Estimates, from a fitted model

Columns: ML-estimated thermal expansion coefficient [10⁻⁶/K]; ML-estimated total thermal conductivity [W/(m K)]
ScBe13: 9 74
BaLi0.8Rb0.2F2.8O0.1: 28 1.93
KSc3F10: 10 3.11
La6Mg2Zn6Te17: 14 0.76
Pt0.98Rh0.02Bi2: 11 14.9
Nd4Ti3O12: 10 2.04
La2CoAlSe6: 13 0.93
Tm2CdGe2: 13 15.2
GaYS3: 10 2.02